Machine-learning estimates, not calculations

With ML-predicted HSE06, we obtain for Be on In's site next to P on O's site in InGaZnO4 (P2/m) (an ordered alloy) a fixed-charge binding energy (q = -1) of 0.79 eV. Calculations on La on In's site next to interstitial N in bixbyite In2O3 (Ia-3) with estimated HSE06 yield a binding energy for La_In(0) + N_i(0) → La_In–N_i(0) of 0.33 eV. Calculations on a complex of the Cu interstitial and As on the Al sublattice at nearest-neighbour separation in alpha-Al2O3 (R-3c) with ML-estimated HSE06 yield an energy lowering upon pairing, As_Al(-2) + Cu_i(+1) → As_Al–Cu_i(-1) of 1.94 eV. Calculations on an Ag_Mo substitution next to substitutional C on the Mo sublattice in molybdenite (MoS2) (P63/mmc) with ML-predicted HSE06 yield a binding energy with pair and constituents neutral of 1.01 eV. Calculations on Na on the Zn site next to a N atom at an interstitial site in wurtzite ZnO with ML-predicted HSE06 yield a binding energy (positive if they attract) (Na_Zn(-1) + N_i(0) → Na_Zn–N_i(-1)) of 0.39 eV. With surrogate HSE06, we obtain for the Li_Ge-Na_Ge complex in argutite (GeO2) a neutral complex dissociation energy of 2.65 eV. Calculations on a complex of the Fe_i defect and P on the Se sublattice at nearest-neighbour separation in bulk 2H-WSe2 with ML-predicted HSE06 yield a binding energy (positive if they attract) (P_Se(-1) + Fe_i(+1) → P_Se–Fe_i(0)) of 0.65 eV. With ML-estimated HSE06, we obtain for a complex of barium replacing a hafnium atom and an extra, interstitial nickel atom in monoclinic HfO2 a binding energy (positive if they attract) (Ba_Hf(-2) + Ni_i(+1) → Ba_Hf–Ni_i(-1)) of 0.92 eV. With ML-HSE06, we obtain for the Ca_Be-V_O complex in wurtzite BeO a defect-pair binding energy for Ca_Be(0) + v_O(+1) → Ca_Be–v_O(+1) of 2.39 eV. Calculations on the Cl_As-Ga_As pair in zinc-blende GaAs with ML-estimated HSE06 yield an energy lowering upon pairing, Cl_As(+2) + Ga_As(-1) → Cl_As–Ga_As(+1) of 0.75 eV. Calculations on the Be_i-Fe_i complex in rutile SnO2 with ML-estimated HSE06 yield a fixed-charge binding energy (q = +4) of -1.13 eV. With estimated HSE06, we obtain for substitutional aluminum on the calcium sublattice next to a hydrogen atom at an interstitial site in fluorite CaF2 a pair binding energy (Al_Ca(+1) + H_i(-1) → Al_Ca–H_i(0)) of 1.97 eV. With ML-HSE06, we obtain for Y on In's site next to a vacancy of Ga in In0.5Ga0.5As, with In and Ga in alternate (001) planes (the real alloy is mostly random) a binding energy of the pair in charge state -1 of 0.18 eV. Calculations on one Be atom in place of a host C atom paired with Be occupying one C site at nearest-neighbour distance in diamond (C) with surrogate HSE06 yield a binding energy for Be_C(-1) + Be_C(-1) → Be_C–Be_C(-2) of 1.24 eV. Calculations on a N-on-B antisite adjacent to interstitial vanadium in boron nitride (F-43m) with surrogate DFT-HSE06 yield a binding energy E$_{b}$ (neutral pair from neutral constituents, > 0 is attractive) of 4.44 eV. Calculations on the Br_O-Zn_Ti pair in rutile TiO2 with ML-estimated HSE06 yield a binding energy (attraction positive) for Br_O(+1) + Zn_Ti(0) → Br_O–Zn_Ti(+1) of 0.81 eV. Calculations on As on Al's site next to Ti on Al's site in wurtzite AlN (P63mc) with estimated HSE06 yield a complex binding energy for total charge 0 of 0.57 eV. Calculations on substitutional Bi on the C sublattice paired with Hf on the Si site in 4H-SiC with surrogate HSE06 yield a fixed-charge binding energy (q = +1) of 0.3 eV. With surrogate HSE06, we obtain for C on Si's site next to interstitial Be in zinc-blende SiGe (an ordered alloy) a pair binding energy (C_Si(0) + Be_i(0) → C_Si–Be_i(0)) of 0.67 eV. With surrogate HSE06, we obtain for interstitial F next to interstitial O in monoclinic ZrO2 (P21/c) a binding energy at E_F = mid-gap of 0.08 eV. With ML-predicted HSE06, we obtain for an extra, interstitial Fe atom next to an extra, interstitial O atom in wurtzite GaN an energy released by the reaction Fe_i(0) + O_i(0) → Fe_i–O_i(0) of 1.34 eV. Calculations on F on Ge's site next to interstitial F in germanium with surrogate HSE06 yield a binding energy (positive if they attract) (between neutral defects) of 2.32 eV. Calculations on Ag on the Sc site paired with Fe in place of one Sc atom in cubic Sc2O3 with estimated HSE06 yield an equilibrium binding energy at mid-gap of 0.21 eV. With estimated HSE06, we obtain for a nearest-neighbor pair of a H_i interstitial and Sc on the Zn site in sphalerite ZnSe a binding energy in the neutral charge state of 2.09 eV.